A fitted model's guesses for real and hypothetical materials

Crystal & System & Theory & Remark & Result \\
\hline
amorphous In70Sn28Zn2 oxide & - & ML-r²SCAN+rVV10 & a learned potential made the glass & Young's modulus 113 GPa \\
Mo (molybdenum) & dilute Se dopant & ML-DFT-r2SCAN & - & heat of solution from its element 1.50 eV \\